Properties predicted by machine learning for known or invented materials (not calculations):

At the ML-r2SCAN+rVV10 level, rhombohedral SbCsTe2 in R-3m shows a ΔE_f of -0.62 eV atom⁻¹.
At the ML-DFT-r2SCAN level, the Al_S–S_Al double antisite in monoclinic Al5S4 in P21/c (charge: 0) shows a close anti-site pair energy of 2.73 eV.
At the ML-DFT-r2SCAN level, tetragonal ZnRu3V2(112) in P4/mmm shows a ΔE_H* (r2SCAN) of -0.94 eV.
According to ML-DFT-r2SCAN, cubic Rh2Si(111) in Fm-3m has a surface energy per unit area of 1.83 J/m^2.
According to ML-r2SCAN with HSE06 band edges, the Tl_Ca defect in orthorhombic calcium zirconium sulfide in Pbam (at the chemical potential limit most favorable to the defect) (remark: further charges may be stable) has a formation energy with the Fermi level at midgap of 0.56 eV.
According to ML-r2SCAN on a learned potential's paths, diffusion of interstitial Au in monoclinic Fe4TeAuO10 in P21/c (ion charge: 2, path: the easiest) has a migration barrier of 0.86 eV.
According to ML-DFT-r2SCAN, the V_N[0] defect in chalcopyrite CaGeN2 (N-rich) has a formation enthalpy of 2.85 eV.
At the ML-DFT-HSE06 level, monoclinic CuCo3F12 in C2/c shows a predicted energy gap of 2.75 eV.
At the ML-DFT-HSE06 level, monoclinic ScAgKCl5 in C2/c shows an ε_inf of 2.95.
According to ML-DFT-r2SCAN, orthorhombic TaSc3O7 in C2221 has an electron effective mass of 1.84 m_0.
According to ML-HSE06 on a learned potential's paths, diffusion of interstitial Mg in ordered inverse spinel magnesium orthotitanate (ion charge: 2, path: the easiest) has a migration barrier of 0.24 eV.
According to ML-DFT-r2SCAN, orthorhombic AlPtTa2 in Immm has a predicted energy gap of 0.00 eV.
At the ML-DFT-HSE06 level, tetragonal RbKTe4Se2 in P4/mmm shows a predicted energy gap of 0.06 eV.
At the ML-r2SCAN on a learned potential's paths level, Zn migration by the vacancy mechanism in ZnGeAs2 in I-42d (charge: 2, path: the easiest) shows a migration barrier of 1.57 eV.
According to ML-r2SCAN+rVV10 with HSE06 band edges, β-W(111)/chalcopyrite AgGaTe2(110) (remark: this method failed a lab check) has an n-type Schottky barrier of 0.38 eV.
According to ML-r2SCAN+U, monoclinic Co4La2Ba6O15 in P2/c has a predicted energy gap of 1.73 eV.
At the ML-HSE06 + SOC level, the In0.3125Al0.6875As0.9375Sb0.0625/In0.25Al0.0625Ga0.6875As interface, pseudomorphic on AlAs0.25Sb0.75(001) (remark: this method failed a lab check) shows a VBO (first layer relative to the second layer) of -0.28 eV.
At the ML-r2SCAN+rVV10 with HSE06 band edges level, I4/mcm RbN3(001) on F-43m CdS(100) shows a VBO (film relative to the substrate) of -0.14 eV.
At the ML-r2SCAN+rVV10 level, rhombohedral Ge4S3 in R-3m shows a bulk modulus B_0 of 42.2 GPa.
According to ML-r2SCAN+rVV10 with HSE06 band edges, the antifluorite-type Na2O(110)/Pt(111) interface has an n-type Schottky barrier of 1.41 eV.
At the ML-DFT-HSE06 level, Rb2Au2ThS4 in C2/m shows a predicted energy gap of 1.88 eV.
At the ML-DFT-HSE06 level, cubic CeTe3Mo4O12 in Im-3 shows an ε_inf of 8.4.
At the ML-r2SCAN+rVV10 level, (TiO2)0.689(ZrO2)0.219(Lu2O3)0.093 glass (remark: a learned potential made the glass) shows a mass density of 5.27 g/cm^3.
At the ML-r2SCAN+rVV10 level, triclinic C12H14O3 in P-1 shows a ΔE_f of -0.24 eV atom⁻¹.
At the ML-DFT-HSE06 level, rhombohedral V2TiZrO6 in R3 shows a predicted energy gap of 1.82 eV.
According to ML-DFT-r2SCAN, Na6Cd2O2(O2)3 in P-6m2 has a hole mass of 4.7 m_0.
At the ML-DFT-r2SCAN level, the (110) surface of CaSrTi2O6 in P4/mmm shows a surface energy per unit area of 1.20 J/m^2.
According to ML-r2SCAN with HSE06 band edges, HfGe on an InAs(001) substrate (remark: this method failed a lab check) has an n-type Schottky barrier of -0.41 eV.
At the ML-r2SCAN with HSE06 band edges level, Cu on Mg's site in Mg2SiO4 in Cmc21 (in the growth that favours it most) (remark: further charges may be stable) shows a formation energy with the Fermi level at midgap of 0.39 eV.
At the ML-HSE06+D3 level, Sn5W2Te13 in P312 shows a ΔE_f of -0.10 eV atom⁻¹.
At the ML-HSEsol level, triclinic Nb4AgCsP2S20 in P1 shows a static k value of 7.3.
At the ML-DFT-r2SCAN level, rhombohedral ZnLi4N2 in R-3m shows an elastic shear modulus of 45.3 GPa.